# Output of a DFT surrogate for real and hypothetical materials (not first-principles results)

We ran ML-r²SCAN on V2Mo2H (space group P-4m2) and found that its Drude plasma frequency is 4.99 eV.

When Ca3NiAg2 (space group Cmmm) is calculated with ML-r²SCAN, the Drude plasma frequency is 4.90 eV.

We ran ML-r²SCAN on Ca6Ag2SbTe9 (space group P-31m) and found that its Drude plasma frequency is 1.43 eV.

When NbNiCuIn (space group F-43m) is calculated with ML-r²SCAN, the Drude plasma frequency is 4.17 eV.

When La3NTe (space group P63/mmc) is calculated with ML-r²SCAN+rVV10, the Drude plasma frequency is 2.56 eV.

We ran ML-r²SCAN+rVV10 on Y6TlAg7Se6 (space group I4/mmm) and found that its Drude plasma frequency is 3.43 eV.

When Fe3Co2Pt4 (space group C2/m) is calculated with ML-r²SCAN, the Drude plasma frequency is 5.15 eV.

When HoSr3 (space group Cmcm) is calculated with ML-r²SCAN, the Drude plasma frequency is 1.91 eV.